trigonal SnAs4S7 (space group P-3m1) by ML-HSE06+D3 → volume 19.8 Å³ per atom
rhombohedral Ca5Zn2Bi (space group R-3m) by ML-r²SCAN → density of states at the Fermi level with spin-orbit coupling 0.526 per eV per atom
Hf2Fe3Pd (space group R-3m) by ML-r²SCAN → Im ε_inter at ħω = 2 eV 26.1
hexagonal Ba3Mg3Al2Cu4 (space group P6_3/mmc) by ML-r²SCAN → elastic tensor component C33 57 GPa
CuAu(101) on GeO2(100) (rutile structure) by ML-r2SCAN+rVV10 → vertical distance across the interface 2.29 Å
orthorhombic ScFe2C2 (103) surface (space group Immm) by ML-r²SCAN → directionally averaged tensile surface stress 2.06 N/m
tetragonal Mn2RhP (space group I-4m2) by ML-r²SCAN → maximum local spin magnetic moment μ_spin within a sphere 3.69 Bohr magnetons
CaMnSn (space group P4/nmm), at 300 K by ML-r²SCAN → lattice thermal conductivity κL 4.6 W m⁻¹ K⁻¹
monoclinic Cs2RbBeGeTe2Se6 (space group P2_1/m) by ML-r2SCAN+rVV10 → density ρ 4.49 g/cm^3
tetragonal BeSnHgGeTe4 (space group I-4) by ML-r2SCAN+rVV10 → specific heat capacity at constant volume cV (T = 298 K) 0.205 kJ/(kg K)
monoclinic Ba3Mg2Zn4 (space group C2/m) by ML-r²SCAN → real part ε1 of the complex permittivity for 633 nm light -9.6
Ce9Ni2O20 (space group I41/a) by ML-r2SCAN+U → magnetization 0.023 T